Estimated by a model fitted to DFT

compound  symmetry  case  functional  remark  result
m-HfO2  -  complex of N replacing an O atom and substitutional P on the Hf sublattice  surrogate HSE06  shallow levels aren't counted  distance of the -2/-4 level below the conduction band 0.24 eV
β-Si3N4  -  nearest-neighbour pair of the Se_N substitutional defect and C on the N sublattice  ML-predicted HSE06  shallow levels aren't counted  +2/+1 level below the conduction band minimum 5.06 eV
bulk 2H-MoS2  -  I_S-Re_Mo pair  surrogate HSE06  shallow levels aren't counted  +1/0 thermodynamic level below the CBM 0.13 eV
cubic GaAs  -  nearest-neighbour configuration of a single Mn atom replacing Ga and a single C atom replacing As  estimated HSE06  shallow levels aren't counted  transition level below conduction band (0/-1) 0.93 eV
zinc-blende ZnS  -  substitutional Lu on the Zn site adjacent to the Mn_i defect  ML-estimated HSE06  shallow levels aren't counted  energy of the +2/+1 transition below the conduction band bottom 1.24 eV
bromellite (BeO)  -  first-neighbour pair formed by the V_O defect and substitutional Sb on the Be site  ML-HSE06  shallow levels aren't counted  transition level below conduction band (-1/-2) 1.7 eV
cubic Sc2O3  Ia-3  O vacancy directly beside one Ca atom in place of a host Sc atom  ML-HSE06  shallow levels aren't counted  distance of the +1/0 level below the conduction band 1.89 eV
tungstenite (WS2)  P63/mmc  nearest-neighbor pair of a V_W vacancy and Ti at a W site  ML-HSE06  shallow levels aren't counted  transition level below conduction band (-1/-2) 0.84 eV
4H-SiC  -  interstitial Cu with Se occupying one Si site as its nearest neighbour  ML-predicted HSE06  shallow levels aren't counted  0/-1 transition level relative to the CBM (downward) 0.29 eV
α-quartz SiO2  -  Cd_Si-Cr_i complex  surrogate HSE06  shallow levels aren't counted  transition level below conduction band (0/-1) 4.34 eV
MgO  Fm-3m  one Ag atom in place of a host Mg atom and Ti on the Mg sublattice on neighbouring sites  ML-estimated HSE06  shallow levels aren't counted  0/-1 level below the conduction band minimum 1.15 eV
sapphire (Al2O3)  -  nearest-neighbor pair of a missing O atom and Na substituting for Al  ML-predicted HSE06  shallow levels aren't counted  CBM-referenced depth of ε(-1/-2) 2.7 eV
c-Si  -  O_Si-N_i complex  ML-HSE06  shallow levels aren't counted  transition level below conduction band (+1/0) 0.47 eV